ZnCo2Ce(10-11) in P6_3/mmc / ML-r2SCAN / surface energy: 1.40 J/m2
ScWB$_{4}$ in P2/m, no. 10, (001)-oriented surface / ML-r2SCAN / surface energy: 2.91 J/m2
CaAs$_{2}$Cu$_{2}$ThO$_{8}$ in P4/mmm, no. 123, (001)-oriented surface / ML-r2SCAN / surface energy: 0.41 J/m2
Y$_{3}$MgAlS$_{7}$ in P6$_{3}$, no. 173, (20$\bar{2}$1)-oriented surface / ML-r2SCAN / surface energy: 0.78 J/m2
ThHo$_{4}$C$_{4}$ in I4/m, no. 87, (110)-oriented surface / ML-r2SCAN / surface energy: 1.21 J/m2
AlPt$_{2}$N$_{3}$ in Cmcm, no. 63, (010)-oriented surface / ML-r2SCAN / surface energy: 0.97 J/m2
Sc$_{3}$ZrC in Pm$\bar{3}$m, no. 221, (221)-oriented surface / ML-r2SCAN / surface energy: 1.63 J/m2
Ir$_{2}$Pd$_{14}$S$_{7}$ in Fmm2, no. 42, (111)-oriented surface / ML-r2SCAN / surface energy: 1.12 J/m2
kagome-staircase Ni$_{3}$(VO$_{4}$)$_{2}$, (130)-oriented surface / ML-r2SCAN / surface energy: 1.04 J/m2
BaPd$_{2}$GaAl in P4/nmm, no. 129, (001)-oriented surface / ML-r2SCAN / surface energy: 0.74 J/m2
Mn3Tl2Cu6Cl14 in C2, (20-1) surface / ML-r2SCAN / surface energy: 0.16 J/m2
MnW4Si3 in I4/mcm, (100) surface / ML-r2SCAN / surface energy: 2.41 J/m2